Predictions of a model fitted to DFT for materials that may not exist (not simulated directly)

Q: What does ML-r²SCAN give for the Hf$_2$BTe MAX phase(0001) surface?
A: The r²SCAN adsorption energy of OOH is 1.8 eV.

Q: What does an ML model of the study of adsorption in HSE06 (starting from r2SCAN's structures) give for the alpha-dilanthanum trisulfide(100) surface?
A: The ΔE$_{ads}$(CO) at the HSE06 level is -0.3 eV.

Q: What does ML-r²SCAN give for the (100) surface of CuAu3Al2 (Imma)?
A: The DFT-r2SCAN adsorption energy of atomic oxygen is -0.7 eV.

Task: estimate the ML-RPBE result for the (100) surface plane of PaBiMo$_{12}$S$_{16}$ (protactinium bismuth molybdenum sulfide) (P1).
Answer: DFT-RPBE adsorption energy E$_{ads}$ of O -0.2 eV

Q: What does ML-RPBE give for the (116) surface plane of TiIn$_2$ intermetallic (I4$_1$/amd)?
A: The DFT-RPBE adsorption energy E$_{ads}$ of N is -1.5 eV.

Task: estimate the ML model of the study of adsorption in HSE06+D4 (starting from r2SCAN's structures) result for the (0001) surface plane of Ba$_3$Dy$_4$O$_9$ (barium dysprosium oxide) (R32).
Answer: E$_{ads}$ of NH$_3$ (HSE06+D4) -1.2 eV

Q: What does ML-RPBE give for the (110) surface plane of Y$_9$HfSc$_2$Ge$_{16}$ (yttrium hafnium scandium germanide) (Pbcm)?
A: The DFT-RPBE adsorption energy E$_{ads}$ of H is -0.4 eV.

Q: What does ML-RPBE give for the (100) surface plane of HfZr$_{13}$Sc$_3$N$_{13}$ (hafnium zirconium scandium nitride) (Fmm2)?
A: The OH adsorption energy (RPBE) is -1.8 eV.

Task: estimate the ML model of the study of adsorption in HSE06+D4 (starting from r2SCAN's structures) result for the (010) surface of Y2S (Cmcm).
Answer: hydrogen adsorption energy E$_{ads}$ at the HSE06-D4 level -1.2 eV

Q: What does ML-RPBE give for the (101) surface of ZrPtSi (Pnma)?
A: The DFT-RPBE adsorption energy E$_{ads}$ of O is -2.1 eV.

Task: estimate the ML-r²SCAN result for the (100) surface of Au4Se5S (Pmmn).
Answer: DFT-r2SCAN adsorption energy of atomic oxygen 2.0 eV

Task: estimate the ML model of the study of adsorption in HSE06+D4 (starting from r2SCAN+rVV10's structures) result for the (100) surface plane of BaNiVF$_7$ (barium nickel vanadium fluoride) (P2$_1$/c).
Answer: E$_{ads}$ of CO (HSE06+D4) -0.4 eV

Task: estimate the ML model of the study of adsorption in HSE06+D4 (starting from r2SCAN+rVV10's structures) result for the (11$\bar{1}$) surface plane of Ba$_3$PtGa$_3$ intermetallic (C2/m).
Answer: sulfur adsorption energy E$_{ads}$ at the HSE06-D4 level -2.8 eV

Task: estimate the ML model of the study of adsorption in HSE06 (starting from r2SCAN's structures) result for the (010) surface plane of TaNb$_{15}$Sn$_3$Te$_{20}$ (tantalum niobium tin telluride) (Pbam).
Answer: HSE06 ΔE$_{ads}$(F) -0.7 eV

Task: estimate the ML-RPBE result for the (10$\bar{1}$2) surface plane of CaLaIrO$_6$ (calcium lanthanum iridium oxide) (P$\bar{3}$1c).
Answer: DFT-RPBE adsorption energy E$_{ads}$ of S 0.1 eV

Task: estimate the ML model of the study of adsorption in HSE06 (starting from r2SCAN's structures) result for the (10-10) surface of CaCu2 (P63/mmc).
Answer: HSE06 ΔE$_{ads}$(H) -0.6 eV

Q: What does ML-RPBE give for the MnAsSe(100) surface (P2$_1$3)?
A: The CO adsorption energy (RPBE) is -0.4 eV.

Q: What does ML-RPBE give for the (310) surface plane of K$_7$Nb$_8$O$_{24}$ (potassium niobium oxide) (Pm$\bar{3}$m)?
A: The OH adsorption energy (RPBE) is 1.0 eV.

Q: What does an ML model of the study of adsorption in HSE06 (starting from r2SCAN's structures) give for the (110) surface plane of PtPd$_2$Au$_4$ intermetallic (I4/mmm)?
A: The HSE06 ΔE$_{ads}$(O) is 2.2 eV.

Task: estimate the ML-RPBE result for the (10-12) surface of AgHg2 (P63/mmc).
Answer: DFT-RPBE adsorption energy E$_{ads}$ of N 2.5 eV

Q: What does ML-RPBE give for the (0001) surface of Hf5Rh3 (P63/mcm)?
A: The CH$_3$ adsorption energy (RPBE) is -0.1 eV.

Task: estimate the ML-r²SCAN result for the ScSbS$_3$(100) surface (P2$_1$/c).
Answer: DFT-r2SCAN adsorption energy of atomic hydrogen 0.7 eV

Task: estimate the ML-r²SCAN result for the (001) surface of Na2AuMg2 (I41/amd).
Answer: DFT-r2SCAN adsorption energy of atomic hydrogen -0.1 eV

Q: What does ML-r²SCAN give for the (032) surface plane of Pd$_2$In$_2$Sn intermetallic (Pmmn)?
A: The DFT-r2SCAN adsorption energy of atomic nitrogen is 1.5 eV.